Estimated by a model fitted to DFT

{"compound": "cubic BaNbO3(110) grown on rhombohedral RbLuO2(0001)", "method": "ML-r²SCAN+rVV10", "remark": "this method failed a lab check: work of separation", "separation work [J/m^2]": 0.33}
{"compound": "P21/c Bi2O3(010) on I41/a BaWO4(101)", "method": "ML-r²SCAN+rVV10", "separation work [J/m^2]": 0.81}
{"compound": "orthorhombic SiS2(110) grown on cubic K2SiF6(110)", "method": "ML-r²SCAN+rVV10", "separation work [J/m^2]": 0.22}
{"compound": "hexagonal Sr(0001) grown on cubic Laves phase LuIr2(110)", "method": "ML-r²SCAN+rVV10", "separation work [J/m^2]": 2.71}
{"compound": "hexagonal Be(10-10) grown on tetragonal Bi2O2Se(112)", "method": "ML-r²SCAN+rVV10", "remark": "this method failed a lab check: work of separation", "separation work [J/m^2]": 1.6}
{"compound": "cubic HoTl(110) grown on scheelite-type CaWO4(001)", "method": "ML-r²SCAN+rVV10", "remark": "this method failed a lab check: work of separation", "separation work [J/m^2]": 1.26}
{"compound": "tetragonal TaTe4(100) grown on monoclinic Ga2O3(100)", "method": "ML-r²SCAN+rVV10", "remark": "this method failed a lab check: work of separation", "separation work [J/m^2]": 0.32}
{"compound": "rhombohedral Sr3P2O8(01-12) grown on rhombohedral Ca2PI(10-14)", "method": "ML-r²SCAN+rVV10", "separation work [J/m^2]": 0.71}
{"compound": "cubic Laves phase YRh2(110) grown on wolframite-type InNbO4(110)", "method": "ML-r²SCAN+rVV10", "remark": "this method failed a lab check: work of separation", "separation work [J/m^2]": 3.04}
{"compound": "hexagonal Co(10-10) grown on D0a Cu3Al(100)", "method": "ML-r²SCAN+rVV10", "separation work [J/m^2]": 3.44}
{"compound": "Fm-3m GeTe(100) on F-43m NbFeSb(100)", "method": "ML-r²SCAN+rVV10", "separation work [J/m^2]": 2.12}
{"compound": "body-centered cubic K(110) grown on body-centered cubic Nb(110)", "method": "ML-r²SCAN+rVV10", "separation work [J/m^2]": 0.82}
{"compound": "cubic CoAl(110) grown on hexagonal SrAgP(10-10)", "method": "ML-r²SCAN+rVV10", "remark": "this method failed a lab check: work of separation", "separation work [J/m^2]": 1.25}
{"compound": "cubic MgRh2O4(110) grown on orthorhombic LaYO3(100)", "method": "ML-r²SCAN+rVV10", "separation work [J/m^2]": 2.67}
{"compound": "Fm-3m Rh2P(100) on Fd-3m YRh2(111)", "method": "ML-r²SCAN+rVV10", "separation work [J/m^2]": 4.21}
{"compound": "Pm-3m TlCl(100) on I41/a CaMoO4(001)", "method": "ML-r²SCAN+rVV10", "separation work [J/m^2]": 0.27}